Machine-learning estimates, not calculations

We ran ML-r²SCAN+rVV10 on the Ru7B3(0001)/Pt(111) interface and found that its work of separation is 4.57 J/m².

We ran ML-r²SCAN+rVV10 on P21/c La2SiO5(10-1) on P3121 GaAsO4(01-12) and found that its work of separation is 1.02 J/m².

When I-42d CuInS2(103) on Pnnm CaCl2(100) is calculated with ML-r²SCAN+rVV10, the work of separation is 0.73 J/m².

When the LaSe(100)/V2B3(010) interface is calculated with ML-r²SCAN+rVV10, the work of separation is 2.04 J/m².

When Fm-3m AgCl(100) on Amm2 BaTiO3(100) is calculated with ML-r²SCAN+rVV10, the work of separation is 1.17 J/m².

When the BaMoO3(110)/RbErS2(10-14) interface is calculated with ML-r²SCAN+rVV10 (remark: this method failed a lab check: work of separation), the work of separation is 0.89 J/m².

We ran ML-r²SCAN+rVV10 on the SrHg(111)/SiC2N4(100) interface (remark: this method failed a lab check: work of separation) and found that its work of separation is 1.77 J/m².

We ran ML-r²SCAN+rVV10 on I41/amd WB(001) on P212121 Rb2S5(001) (remark: this method failed a lab check: work of separation) and found that its work of separation is 1.4 J/m².

When the Re(0001)/K2Se(111) interface is calculated with ML-r²SCAN+rVV10 (remark: this method failed a lab check: work of separation), the work of separation is 0.58 J/m².

We ran ML-r²SCAN+rVV10 on the WN(10-10)/BaSiF6(11-20) interface (remark: this method failed a lab check: work of separation) and found that its work of separation is 0.37 J/m².

When the Li(100)/MnTe(10-10) interface is calculated with ML-r²SCAN+rVV10 (remark: this method failed a lab check: work of separation), the work of separation is 1.36 J/m².

When the BaZnOS(001)/CsBr(110) interface is calculated with ML-r²SCAN+rVV10, the work of separation is 0.28 J/m².

When the IrSi(010)/NbB(010) interface is calculated with ML-r²SCAN+rVV10, the work of separation is 4.27 J/m².

When the YPt3(110)/ScAlN2(010) [wurtzite (10-10)] interface is calculated with ML-r²SCAN+rVV10 (remark: this method failed a lab check: work of separation), the work of separation is 2.71 J/m².

We ran ML-r²SCAN+rVV10 on P4/mbm V3B2(110) on I4/mcm CsN3(110) (remark: this method failed a lab check: work of separation) and found that its work of separation is 0.44 J/m².

We ran ML-r²SCAN+rVV10 on Pd(001) bonded to Nb2O5(100) (remark: this method failed a lab check: a work of adhesion's change between two substrates) and found that its work of separation is 1.19 J/m².

When the Y2BiO2(001)/CaTe(100) interface is calculated with ML-r²SCAN+rVV10 (remark: this method failed a lab check: work of separation), the work of separation is 0.82 J/m².

We ran ML-r²SCAN+rVV10 on the FeNi3(110)/IrGe(001) interface and found that its work of separation is 3.48 J/m².

When the ZrTe2(0001)/ZnSnP2(110) interface is calculated with ML-r²SCAN+rVV10 (remark: this method failed a lab check: work of separation), the work of separation is 0.25 J/m².

We ran ML-r²SCAN+rVV10 on Pt(001) bonded to YF3(001) (remark: this method failed a lab check: a work of adhesion's change between two substrates) and found that its work of separation is 0.69 J/m².

We ran ML-r²SCAN+rVV10 on La(001) bonded to baddeleyite-type HfO2(111) (remark: this method failed a lab check: a work of adhesion's change between two substrates) and found that its work of separation is 1.4 J/m².

When P4/mmm NbIr(110) on I4/mcm W2B(001) is calculated with ML-r²SCAN+rVV10, the work of separation is 6.59 J/m².

We ran ML-r²SCAN+rVV10 on the Mo3Te4(01-12)/LiB3O5(100) interface (remark: this method failed a lab check: work of separation) and found that its work of separation is 0.52 J/m².

We ran ML-r²SCAN+rVV10 on the LaCuO3(10-14)/Sr3BiN(110) interface (remark: this method failed a lab check: work of separation) and found that its work of separation is 1.88 J/m².

We ran ML-r²SCAN+rVV10 on P63/mmc PtSn(10-10) on P3221 SiO2(10-11) (remark: this method failed a lab check: work of separation) and found that its work of separation is 1.58 J/m².

When the VH2(110)/AlAsO4(01-12) interface is calculated with ML-r²SCAN+rVV10 (remark: this method failed a lab check: work of separation), the work of separation is 2.07 J/m².

When Pm-3m Ni3Si(111) on P63/mmc La(0001) is calculated with ML-r²SCAN+rVV10, the work of separation is 3.17 J/m².

When the NiTe2(0001)/Rb2TeCl6(110) interface is calculated with ML-r²SCAN+rVV10 (remark: this method failed a lab check: work of separation), the work of separation is 0.15 J/m².

When Fd-3m Ti2C(100) on I4/mmm Ba2SnO4(001) is calculated with ML-r²SCAN+rVV10 (remark: this method failed a lab check: work of separation), the work of separation is 1.44 J/m².

When the Cd(0001)/Ti2AlC(0001) interface is calculated with ML-r²SCAN+rVV10, the work of separation is 3.17 J/m².

We ran ML-r²SCAN+rVV10 on Ir(111) on CaTiO3(001) (orthorhombic perovskite structure) (remark: this method failed a lab check: a work of adhesion's change between two substrates) and found that its work of separation is 1.16 J/m².

When the PtSb(10-10)/ThO2(110) interface is calculated with ML-r²SCAN+rVV10 (remark: this method failed a lab check: work of separation), the work of separation is 0.97 J/m².